ML-DFT (r2SCAN) gives triclinic Na4Al4Zn3F22 [P-1] (300 K) a frequency ω at which the normalized cumulative κ_L reaches 50% of 54.9 cm-1.
ML-r2SCAN+rVV10 predicts that ZrN(100) [Fm-3m] on a Ti3SiC2(10-12) [P6_3/mmc] substrate has a ΔΦ (ZrN relative to Ti3SiC2) of -2.22 eV.
ML-r2SCAN+rVV10 predicts that tetragonal B2SbAs [P-4m2] has a F_vib(298 K) of 49 meV per atom.
ML-rev-vdW-DF2 predicts that trigonal NbYS2 [P3m1] has a crystal density of 5.40 g/cc.
ML-DFT (r2SCAN) gives tetragonal Sr2InCu4Zn3 [P-4m2] an absorptive part of the interband relative permittivity at 1 eV of 39.4.
ML-DFT (r2SCAN) gives monoclinic Ta6V3Cu3Te [C2/m] an ω_p,max of 2.53 eV.
ML-r2SCAN+U shifted to the HSE06 gap gives monoclinic HgFeF4 [C2/c] a predicted absorption onset relative to the band gap of 0.950 eV.
ML-DFT (r2SCAN) gives monoclinic I6In5 [C2/m] a cohesive energy per atom of 2.28 eV/atom.
ML-r2SCAN with HSE06's shift predicts that In2O3-HfO2-ZnO-SnO2 glass (30.3 mol% HfO2, 25 mol% ZnO and 13.2 mol% SnO2, balance In2O3) (remark: a learned potential made the glass; this method failed a lab check) has a refractive index n at λ = 633 nm of 2.075.
ML-r2SCAN+rVV10 predicts that monoclinic SrMgS2 [P2_1/c] has a predicted derivative of the smallest direct gap with respect to ln V of 0.84 eV.
ML-DFT (r2SCAN) predicts that tetragonal HfTiNi2Fe2Ga2 [P-4m2] has a predicted energy gap including spin-orbit interaction of 0.00 eV.
ML-DFT (r2SCAN) predicts that triclinic MgTi2O5 (magnesium dititanate) [P-1] has an average phonon frequency of 401 cm-1.
ML-r2SCAN+U predicts that KY2MnO5 [Immm] has a F_vib(50 K) of 56.2 meV per atom.
ML-r2SCAN+U predicts that monoclinic PrFeTi2O7 [P2_1/c] has an E(next same-spin CB) − E(lowest CB) of 0.00 eV.
ML-DFT (r2SCAN) predicts that Sr2YAg5Te6 [C2/m] has a Fröhlich coupling constant α for electrons of 1.13.
ML-r2SCAN+rVV10 with HSE06 band edges predicts that a substitutional F impurity at the O site in tetragonal Ca4Bi2O [I4/mmm] (remark: further charges may be stable) has a (0/-) level's depth below the conduction band minimum of 0.01 eV.